Neither calculated nor measured, every value below is a machine-learned model's estimate of what the named method would find. Some random noise has been added.

As for a dopant-vacancy complex of composition AlInV in Ge (Fd-3m) (remark: all defects neutral), the total vacancy-dopant binding energy with ML-estimated HSE06 comes out at about 1.4 eV.
The ML-estimated HSE06 data give the interstitial trapping energy (energy before capture minus energy after, neutral charge states throughout) for a cluster of four Sn substituted next to a vacancy in silicon after capturing a single Pd interstitial as 1.5 eV.
Entry for a defect pair in SiGe (F-43m) with a single Sb atom replacing Si next to a single Bi atom replacing Si: ML-estimated HSE06 pair dissociation energy (energy needed to split the neutral pair into isolated neutral defects) = about 0.74 eV.
For a complex of a single Ca atom replacing Si and the Au interstitial at nearest-neighbour separation in SiGe, ordered as zinc blende (the real alloy is random), ML-estimated HSE06 gives the pairing energy (isolated neutral defects minus neutral pair, positive if bound) as about 2.57 eV.
ML-estimated HSE06 predicts the association energy (energy released on pairing, with all species neutral) for a single F interstitial directly beside substitutional Zr on the Si site in silicon to be 1.2 eV.
Method: ML-estimated HSE06; property: sequential binding energy (energy with which the preformed neutral cluster holds one further neutral interstitial); structure: a vacancy decorated with two In on adjacent substitutional sites in silicon with the Ru interstitial attached; value: 2.13 eV.
In the ML-estimated HSE06 description of interstitial Ta adjacent to Mo on the Si sublattice in Si (remark: all defects neutral), the pairwise binding energy is 2.2 eV.
ML-estimated HSE06 | a complex of one vacancy and one Mg and two B on adjoining lattice sites in silicon | total binding energy (fully separated minus clustered, neutral charge states throughout) | 3.55 eV
For the capture energy (drop in energy on adding one neutral interstitial to the neutral cluster) for the defect in germanium made by adding one Mo atom in an interstitial position to the B4V cluster, the ML-estimated HSE06 value is about 4.1 eV.
Modelling an extra Fe atom between lattice sites trapped by a monovacancy with two Mg substituted in its first shell in silicon with ML-estimated HSE06, one finds that the neutral-interstitial binding energy is 1.98 eV.
With the ML-estimated HSE06 functional, the interstitial binding energy (relative to the existing neutral cluster and a distant neutral interstitial, positive if bound) for the Pt interstitial trapped by the dopant-decorated vacancy Zn3V in silicon works out to about 2.9 eV.
We consider Pd on the Si sublattice adjacent to substitutional Cu on the Si site in SiGe, for which the ML-estimated HSE06 defect-pair binding energy (all species neutral, positive for attraction) is about 0.33 eV.
